Estimated by a model fitted to DFT

Task: estimate the surrogate HSE06 result for Ca on Hf's site next to Ca on Hf's site in monoclinic HfO2 (P21/c) (remark: shallow levels aren't counted).
Answer: (-1/-2) defect level below the bottom of the conduction band 4.59 eV

Task: estimate the ML-estimated HSE06 result for a nearest-neighbor Ag_Ga–Hᵢ pair in zinc-blende GaP (remark: shallow levels aren't counted).
Answer: (0/-1) defect level below the bottom of the conduction band 1.88 eV